Values estimated by a neural network for materials that may not exist

With ML-DFT-r2SCAN, we obtain for monoclinic BaZr2O5 (barium zirconium oxide) (space group C2/m) a vibrational contribution to the free energy at 298 K of 24 meV per atom.

With ML-r2SCAN+rVV10, we obtain for tetragonal Zn2OS (space group P-4m2) a vibrational contribution to the free energy at 298 K of 10 meV per atom.

With ML-r2SCAN+rVV10, we obtain for triclinic K3Na2LiP18 (potassium sodium lithium phosphide) (space group P1) a vibrational contribution to the free energy at 298 K of -4 meV per atom.

With ML-r2SCAN+rVV10, we obtain for rhombohedral Na3GdCl6 (sodium gadolinium chloride) (space group R3) a vibrational contribution to the free energy at 298 K of -36 meV per atom.

Calculations on monoclinic Ga4ZrO8 (gallium zirconium oxide) (space group C2/m) with ML-DFT-r2SCAN yield a vibrational contribution to the free energy at 298 K of 47 meV per atom.

With ML-r2SCAN+rVV10, we obtain for rhombohedral AlSiS (space group R-3m) a vibrational contribution to the free energy at 298 K of 24 meV per atom.

Calculations on orthorhombic In2SnO5 (indium tin oxide) (space group Pnma) with ML-DFT-r2SCAN yield a vibrational contribution to the free energy at 298 K of 30 meV per atom.

Calculations on hexagonal K3HoZr2O7 (potassium holmium zirconium oxide) (space group P6_3/mcm) with ML-DFT-r2SCAN yield a vibrational contribution to the free energy at 298 K of 18 meV per atom.

Calculations on HgSb2 (space group P-3m1) with ML-r2SCAN+rVV10 yield a vibrational contribution to the free energy at 298 K of -87 meV per atom.

Calculations on tetragonal ScAg intermetallic (space group P4/mmm) with ML-DFT-r2SCAN yield a vibrational contribution to the free energy at 298 K of -46 meV per atom.

Calculations on trigonal HfFe2Ge2 (hafnium iron germanide) (space group P-3) with ML-DFT-r2SCAN yield a vibrational contribution to the free energy at 298 K of -19 meV per atom.

With ML-r2SCAN+rVV10, we obtain for Sr2SiTe2O2 (space group P21/m) a vibrational contribution to the free energy at 298 K of -9 meV per atom.

Calculations on monoclinic NaGaTa2O7 (sodium gallium tantalum oxide) (space group C2) with ML-DFT-r2SCAN yield a vibrational contribution to the free energy at 298 K of 37 meV per atom.

Calculations on Ba2Sc2V4Se2O21 (space group P42nm) with ML-r2SCAN+U yield a vibrational contribution to the free energy at 298 K of 46 meV per atom.

With ML-DFT-r2SCAN, we obtain for Ca9Mg3O2 (space group C2/m) a vibrational contribution to the free energy at 298 K of -21 meV per atom.

Calculations on trigonal ZnSnTeO6 (space group P321) with ML-DFT-r2SCAN yield a vibrational contribution to the free energy at 298 K of 47 meV per atom.

With ML-r2SCAN+U+rVV10, we obtain for Cs4MgO3 (space group P-1) a vibrational contribution to the free energy at 298 K of -36 meV per atom.

Calculations on monoclinic Ca2MoO5 (calcium molybdenum oxide) (space group C2) with ML-DFT-r2SCAN yield a vibrational contribution to the free energy at 298 K of 39 meV per atom.

Calculations on D03 Fe3Ge with ML-DFT-r2SCAN yield a vibrational contribution to the free energy at 298 K of -9 meV per atom.

Calculations on hexagonal Ni2ZrGe (nickel zirconium germanide) (space group P6_3/mmc) with ML-DFT-r2SCAN yield a vibrational contribution to the free energy at 298 K of -16 meV per atom.

With ML-DFT-r2SCAN, we obtain for rhombohedral Ca2AsBr (space group R-3m) a vibrational contribution to the free energy at 298 K of -35 meV per atom.

With ML-r2SCAN+rVV10, we obtain for orthorhombic ordered GaAs0.25P0.75 (space group Amm2) a vibrational contribution to the free energy at 298 K of 3 meV per atom.

With ML-DFT-r2SCAN, we obtain for monoclinic Ca2Pd(BiO3)2 (space group C2/m) a vibrational contribution to the free energy at 298 K of 14 meV per atom.

Calculations on Hf21Mg4Ti3 (space group P-31m) with ML-DFT-r2SCAN yield a vibrational contribution to the free energy at 298 K of -42 meV per atom.